Values estimated by a neural network for materials that may not exist (not first-principles results).

Formula, Method, Remark, Work of separation [J/m2]
W (110) [Im-3m] covered by cubic ZnS (100), ML-r2SCAN+rVV10, this method failed a lab check, 2.76
orthorhombic CaMnO₃ (010) covered by rhombohedral KLaO₂ (10-14), ML-r2SCAN+rVV10, this method failed a lab check, 2.69
NbO₃ (101) [P2₁/m] covered by tetragonal NbAs (001), ML-r2SCAN+rVV10, this method failed a lab check, 3.84
Ima2 Ba2In2O5(100) on P4/nmm AgLaOS(001), ML-r2SCAN+rVV10, this method failed a lab check, 1.77
tetragonal AgGaTe₂ (110) covered by tetragonal SrZnF₄ (001), ML-r2SCAN+rVV10, this method failed a lab check, 0.46
C2/m HgCdO2(100) on R-3m RbLaS2(0001), ML-r2SCAN+rVV10, this method failed a lab check, 0.31
"Im-3m W(110) on R-3m NaLuS2(10-14), fit 2", ML-r2SCAN+rVV10, this method failed a lab check, 1.40
LaCuAsS (001) [P4/nmm] covered by cubic CoAl (110), ML-r2SCAN+rVV10, this method failed a lab check, 2.01
P-62m TaN(10-11) on R-3m Bi2Te2Se(0001), ML-r2SCAN+rVV10, this method failed a lab check, 0.92
"cubic BaSnO₃ (110) covered by cubic Si (110), fit 4", ML-r2SCAN+rVV10, this method failed a lab check, 2.48
Pm-3m LaMg(100) on I4/mcm Cr5B3(112), ML-r2SCAN+rVV10, this method failed a lab check, 3.49
tetragonal Cu₂CdSnTe₄ (001) covered by rhombohedral Bi (01-12), ML-r2SCAN+rVV10, this method failed a lab check, 0.45
cubic YMg (110) covered by cubic NbFeSb (110), ML-r2SCAN+rVV10, this method failed a lab check, 3.02
cubic KMgH₃ (110) covered by tetragonal SnF₄ (001), ML-r2SCAN+rVV10, this method failed a lab check, 1.62
rhombohedral LiNbO₃ (11-20) covered by cubic Li (110), ML-r2SCAN+rVV10, this method failed a lab check, 1.72
"orthorhombic Ca₃Ti₂O₇ (100) covered by orthorhombic HfGe₂ (001), fit 2", ML-r2SCAN+rVV10, this method failed a lab check, 1.17